{"formula": "1L-SnSe2 in contact with zirconium (0001)", "xc": "ML-r2SCAN+rVV10", "unrelaxed work of separation [J/m²]": 7.11}
{"formula": "tin (100)/tin dioxide (100) stack", "xc": "ML-r2SCAN+rVV10 with HSE06 band edges", "electron barrier [eV]": -0.66}
{"formula": "amorphous Zr49Hf32Ba19 oxide", "xc": "ML-r2SCAN+rVV10", "remark": "a learned potential made the glass", "Young's modulus [GPa]": 106}
{"formula": "orthorhombic RbRa2BiO5", "sg": "Immm", "xc": "ML-r2SCAN+U and HSE06", "static dielectric constant": 18.7}
{"formula": "tetragonal Sr2Ru4InGe3", "sg": "P-4m2", "xc": "ML-r²SCAN", "bulk modulus [GPa]": 109}
{"formula": "1L-ZrSe2 in contact with tantalum nitride (100)", "xc": "ML-r2SCAN+rVV10", "unrelaxed work of separation [J/m²]": 1.69}
{"formula": "trigonal Hf2Sc2AlNi6C3", "sg": "P-3m1", "xc": "ML-r²SCAN", "estimated band gap [eV]": 0.00}
{"formula": "ScHfB2", "sg": "Amm2", "xc": "ML-r²SCAN", "formation energy [eV/atom]": -0.71}
{"formula": "CdBeAs4", "sg": "Pc", "xc": "ML-r2SCAN+rVV10", "shear modulus [GPa]": 34.5}
{"formula": "monoclinic Li2SiO2(OH)2·5H2O", "sg": "P21", "xc": "ML-r2SCAN+rVV10", "electron effective mass [m_e]": 0.54}
{"formula": "F-43m BeTe(110) on I-42d CoInTe2(101)", "xc": "ML-r2SCAN+rVV10 with HSE06 band edges", "valence offset (film less substrate) [eV]": -0.36}
{"formula": "La0.5Bi0.5Ga0.75In0.25O3/SrSnO3 on GdScO3(001)", "xc": "an ML model of a dielectric-dependent hybrid with spin–orbit coupling", "remark": "this method failed a lab check", "hole barrier from the first layer into the second [eV]": 1.38}
{"formula": "tetragonal Sr2CoNi3Si4", "sg": "P42/mcm", "xc": "ML-r²SCAN", "shear modulus [GPa]": 55}
{"formula": "trigonal Y3Sc2Tl2BiS10", "sg": "P3", "xc": "ML-HSE06+D3", "estimated band gap [eV]": 2.16}
{"formula": "rhombohedral Cs6Ga4P6WSe26", "sg": "R3m", "xc": "ML-r2SCAN+rVV10", "hole mass [m_e]": 5.5}
{"formula": "trigonal RbSb3O8", "sg": "P-3m1", "xc": "ML-HSE", "estimated band gap [eV]": 3.93}
{"formula": "film of tetragonal CuAu (101) on monoclinic lutetium niobate (110)", "xc": "ML-r2SCAN+rVV10 with HSE06 band edges", "remark": "this method failed a lab check", "electron barrier [eV]": 2.32}
{"formula": "KMgNiAtO6", "sg": "P312", "case": "(10-12) surface", "xc": "an ML model of the study of adsorption in HSE06 (starting from r2SCAN+rVV10's structures)", "adsorption energy of H by HSE06 [eV]": -2.20}
{"formula": "tetragonal copper indium diselenide (110)/rutile cobalt(II) fluoride (100)", "xc": "ML-r2SCAN+rVV10 with HSE06 band edges", "valence offset (film less substrate) [eV]": 2.13}
{"formula": "monoclinic NaHIBr", "sg": "Cm", "case": "(001)-oriented surface", "xc": "ML-r2SCAN+rVV10", "surface energy [J/m2]": 0.14}
{"formula": "amorphous Ge70Ta30 oxide", "xc": "ML-r2SCAN+rVV10", "remark": "a learned potential made the glass", "Young's modulus [GPa]": 62}
{"formula": "NbPtSi on c-BN(110)", "xc": "ML-r²SCAN", "interface energy [J/m²]": 3.93}
{"formula": "rhombohedral barium hexafluorotitanate (11-20)/cubic magnesium germanide (110)", "xc": "ML-r2SCAN+rVV10 with HSE06 band edges", "valence offset (film less substrate) [eV]": -6.20}
{"formula": "orthorhombic Li2V5O10", "sg": "C2221", "xc": "ML-r2SCAN+U", "formation energy [eV/atom]": -2.46}